Estimates, from a fitted model

For each compound: ML-estimated fundamental band gap [electron-volts]; ML-estimated volume modulus [GPa]; ML-estimated shear modulus [GPa]; ML-estimated average atomic volume [Å³]; ML-estimated thermal conductivity λ [W/(m K)]
TiCs2Se3, 1.58, 18.0, 9.0, 36, 0.64
Fe1.8Co0.2O3, 2.05, 206, 74, 10.0, 8.4
Zn0.3Mg0.7Se, 3.62, 55, 19.3, 25, 3.87
CsNa(NO3)2, 4.12, 19.9, 9.2, 15.6, 1.17
HgI0.51Br0.49, 2.39, 15.8, 7.1, 33, 0.412
Zn0.05Mg2.95Sb2, 0.86, 39.1, 15.5, 26, 1.57
Si2Ag2O5, 3.64, 68, 25.4, 13.5, 1.67
Pr0.95Sm0.05AsO4 (I41/a), 5.24, 140, 59, 13.0, 4.81
Cu2GeSeS2, 1.44, 74, 28.8, 19.6, 1.55
Tl2Hg3Pd2S8, 1.44, 34.9, 14.2, 23, 0.87
Se0.18Te0.82, 0.53, 19.8, 15.0, 32, 1.29
Na4.5Ag0.5H7Se4O18, 3.89, 32.4, 15.2, 11.8, 1.47
MgAg2PbSe4, 1.04, 43.8, 12.6, 27, 0.64
NiSn2(SN)2, 1.15, 65, 38.8, 16.7, 5.8
ScBr3, 3.95, 15.5, 10.0, 30, 1.70
CsRbP1.97Ta0.03Se8, 2.19, 12.7, 6.9, 32, 0.63